Output of a DFT surrogate for possibly hypothetical materials:

According to ML-r2SCAN+rVV10, Os(0001) in contact with orthorhombic perovskite-structured NaTaO3(001) (remark: this method failed a lab check) has a W_sep of 1.3 J/m². At the ML-r²SCAN level, PdBi2O5 (space group Pnma) shows an effective mass of holes of 2.1 m_0. At the ML-r2SCAN+rVV10 level, amorphous 22.7Ga2O3-40.5SiO2-36.8ZnO (mol%) (remark: a learned potential made the glass) shows a modulus of elasticity in tension of 83 GPa. At the ML-r2SCAN+rVV10 level, amorphous Si0.7B0.24Mg0.06O0.987N0.555 (remark: a learned potential made the glass) shows a formation energy per atom (E_form) of -2.1 eV atom⁻¹.